The following values are all machine-learning estimates of the named functional's results, rather than calculations or measurements. Some random noise has been added.

Here the interfacial dopant segregation energy for interstitial boron at the interface that Si (100) forms with amorphous Al0.6Si0.4O1.7 (remark: an idealized interface; a learned potential made the glass) is given by ML-predicted DFT-r2SCAN as about -2.2 eV.
System: the Zn_i defect at the interface of Ti2Pd on Si (110) (remark: an idealized interface); functional: ML-predicted DFT-r2SCAN; dopant segregation energy (positive if the dopant prefers the semiconductor interior to every interface site): about -2.50 eV.
With ML-predicted DFT-r2SCAN, the interface segregation energy for an extra iron atom between lattice sites at the La/Si (100) interface (remark: an idealized interface) is about -2.0 eV.
Q: What is the ML-predicted DFT-r2SCAN interface segregation energy for substitutional magnesium where TiN meets Ge (110) (remark: an idealized interface)? A: about -2.23 eV.
Question: For a single bismuth atom replacing Si at the SiGe (110) face beneath a layer of SrSi (remark: an idealized interface), what is the bulk-to-interface transfer energy (dopant energy at the best interface site minus that in the semiconductor) in ML-predicted DFT-r2SCAN? Answer: -1.7 eV.
For the YH2 (relaxed from COD 9009050)/Si (100) interface with a substitutional gallium atom (remark: an idealized interface), the ML-predicted DFT-r2SCAN interface segregation energy is -0.9 eV.
Within ML-predicted DFT-r2SCAN, the segregation energy for the nitrogen interstitial in the interfacial region of VGe2/Si (111) (remark: an idealized interface) comes to -1.83 eV.
Note that the ML-predicted DFT-r2SCAN best-site segregation energy for aluminum on a host lattice site at the V3Si (A15)/SiGe (110) interface (remark: an idealized interface) is -0.4 eV.
In this work, the segregation energy (energy change on moving the dopant from inside the semiconductor to its most stable interface site) for the Be_Si substitutional defect at the boundary between Si (111) and a film of Hf5Si3 (remark: an idealized interface) at the ML-predicted DFT-r2SCAN level is -1.4 eV.
For antimony on the Ge sublattice at the buried interface of In-covered Ge (111) (remark: an idealized interface), the segregation energy (energy change on moving the dopant from inside the semiconductor to its most stable interface site) expected from ML-predicted DFT-r2SCAN is -1.2 eV.
Turning to the Ni3Ge (Cu3Au type)/Si (111) interface with a single tin atom replacing Si (remark: an idealized interface), the ML-predicted DFT-r2SCAN segregation energy per dopant atom amounts to -0.4 eV.
With exchange and correlation described by ML-predicted DFT-r2SCAN, the interface segregation energy (lowest-energy interface site minus semiconductor bulk site) for a single sulfur interstitial at the buried interface of Zr2Cu-covered Si (111) (remark: an idealized interface) is -3.4 eV.
System: an interstitial niobium atom at the interface between Ni3Sn4 and Si (100) (remark: an idealized interface); functional: ML-predicted DFT-r2SCAN; segregation energy (dopant energy at the best interface site minus that inside the semiconductor): -2.1 eV.
Applied to the zinc-on-Si substitution at an interface site in the Zr5Te4/Si (110) stack (remark: an idealized interface), ML-predicted DFT-r2SCAN gives the segregation energy (negative when the best interface site is more stable than a site inside the semiconductor) as -1.50 eV.
Going by ML-predicted DFT-r2SCAN, the dopant segregation energy for an extra hafnium atom between lattice sites where ZrVSi meets SiGe (110) (remark: an idealized interface) should be -3.1 eV.
Density functional theory with ML-predicted DFT-r2SCAN puts the interfacial dopant segregation energy for one arsenic atom in place of a host Si atom at the Si (100) face beneath a layer of amorphous Lu0.8Ti0.2O1.6 (remark: an idealized interface; a learned potential made the glass) at -0.62 eV.
